Estimates for ideal, clean interfaces

| Crystal | Method | Remark | Interfacial work of separation [J m-2] |
|---|---|---|---|
| Im-3m Ta(100) on Pmn21 Cu3PSe4(110) | surrogate r2SCAN+rVV10 | this method failed a lab check: work of separation | 3.53 |
| Mo (110) on top of Xe (110) | surrogate r2SCAN+rVV10 | this method failed a lab check: work of separation | 0.34 |
| C2/m Pt3Si(11-1) on I4/mcm Mo5Si3(101) | surrogate r2SCAN+rVV10 | - | 4.01 |
| SrMoO₄ (112)–Ce (001) interface | surrogate r2SCAN+rVV10 | this method failed a lab check: a work of adhesion's change between two substrates | 2.07 |
| K (110) on top of CaMg₂N₂ (101̄1) | surrogate r2SCAN+rVV10 | this method failed a lab check: work of separation | 0.31 |
| TaSi₂ (0001) on top of VRh₃ (111) | surrogate r2SCAN+rVV10 | - | 5.26 |
| TiC (001)–Co (0001) interface | surrogate r2SCAN+rVV10 | this method has passed no lab check, and failed one on pairs that react | 3.28 |
| Cu₃Al (100) on top of fcc Co (100) | surrogate r2SCAN+rVV10 | - | 3.66 |